- Y6Cd4SiTe (space group Pmmn): ML-r2SCAN G 32.6 GPa
- cobalt monophosphide (CoP) (space group Cmc21): ML-r2SCAN bare plasma frequency ωpl 2.71 eV
- amorphous 58TiO2–32.1SrO–3.6Bi2O3–6.2PbO (mol%): ML-r2SCAN with HSE06's shift (remark: a learned potential made the glass; this method failed a lab check) predicted Tauc band gap 4.06 eV
- NaCu2AgSe3 (space group P42/ncm): ML-r2SCAN G 11.9 GPa
- orthorhombic Ni3B(001) contact to cubic PbTe(100): ML-r2SCAN+rVV10 with HSE06 band edges (remark: this method failed a lab check) electron barrier height -0.16 eV
- CdZn7In8Al8O32 (space group Fmm2): ML-r2SCAN+U hole effective mass 4.9 m0
- N3Au (space group P63/mmc), N vacancy hopping, path: the easiest: ML-r2SCAN on a learned potential's paths migration barrier 0.78 eV
- amorphous As35Ag17Se48: ML-r2SCAN+rVV10 (remark: a learned potential made the glass) mass density (ρ) 5.40 g/cm³
- trigonal SnSe2(0001) with an orthorhombic W2C(101) overlayer: ML-r2SCAN+rVV10 (remark: this method failed a lab check) ideal work of separation (W_sep) 2.78 J m-2
- film of Bi(0001) on Si3N4(0001) (β-silicon nitride type): ML-r2SCAN+rVV10 with HSE06 band edges electron barrier height 3.78 eV
- TlTbTe2 (space group R-3m): ML-r2SCAN and r2SCAN+rVV10 total (electronic + ionic) dielectric constant 20.2
- Na2LuWO4(PO4) (space group P1): ML-r2SCAN electron effective mass m* 5.2 m0
- HfThTe4 (space group Pmm2): ML-r2SCAN E_f -1.14 eV/atom
- C2 Ni5Ge3(100) on Pmc21 AlGaN2(010) [wurtzite (10-10)]: ML-r2SCAN+rVV10 with HSE06 band edges (remark: this method failed a lab check) electron barrier height 2.18 eV
- La2Cu (space group C2/m), (201) surface: ML-r2SCAN surface energy per unit area 0.77 J m-2
- Y4Au2O (space group P21/m): ML-r2SCAN E_f -1.45 eV/atom